Surrogate-model predictions

At the ML-estimated HSE06 level, Na on Hf's site next to interstitial F in hafnon, HfSiO4 shows a charge-neutral pair binding energy of 1.92 eV.

According to ML-predicted HSE06, a nearest-neighbor pair of substitutional titanium on the gallium sublattice and substitutional phosphorus on the indium sublattice in InGaZnO4 [P2/m] (an ordered alloy) (remark: shallow levels aren't counted) has a E(+3/+1) − E_VBM of 2.51 eV.

At the surrogate HSE06 level, Sc on Hf's site next to interstitial N in monoclinic HfO2 shows a pair binding energy (Sc_Hf(-1) + N_i(+2) → Sc_Hf–N_i(+1)) of 0.93 eV.

At the surrogate hybrid DFT (HSE06) level, interstitial Co next to interstitial vanadium (V, which isn't a vacancy) in diamond cubic Si [Fd-3m] (remark: shallow levels aren't counted) shows a donor level (+1/0) above E$_v$ of 0.75 eV.

According to surrogate HSE06, one P atom in place of a host Ga atom as a nearest neighbour of Sn on the Ga sublattice in zinc-blende GaAs has a binding energy with the Fermi level at mid-gap of -0.19 eV.

At the estimated HSE06 level, a complex of S substituting for C and a Cu interstitial in 4H-SiC shows a binding energy (positive if they attract) (Fermi level at mid-gap) of -0.7 eV.

At the ML-HSE06 level, an empty Se lattice site immediately neighbouring one Ag atom in place of a host W atom in bulk 2H-WSe2 shows a binding energy (positive if they attract) (Ag_W(-1) + v_Se(0) → Ag_W–v_Se(-1)) of 1.44 eV.

At the surrogate HSE06 level, the first-neighbour pair formed by Si on the Al sublattice and Se substituting for N in wurtzite AlN (remark: shallow levels aren't counted) shows a +1/0 ionization level above the VBM of 4.33 eV.

According to ML-predicted HSE06, N on O's site next to Zn on Si's site in α-quartz SiO2 (remark: shallow levels aren't counted) has a E_C − ε(0/-1) of 5.13 eV.

According to ML-estimated HSE06, the In_Zn-Li_i complex in wurtzite ZnO [P63mc] has a stabilization energy of the pair in In_Zn(+1) + Li_i(+1) → In_Zn–Li_i(+2) of -0.49 eV.

According to ML-estimated HSE06, P on O's site next to Si on Cu's site in cuprite Cu2O has a fixed-charge binding energy for P_O(0) + Si_Cu(+1) → P_O–Si_Cu(+1) of 0.79 eV.

According to ML-predicted HSE06, the Ge_Ga substitutional defect paired with interstitial Cr at nearest-neighbour distance in β-Ga2O3 has an energy gain upon Ge_Ga(+1) + Cr_i(+1) → Ge_Ga–Cr_i(+2) of -0.43 eV.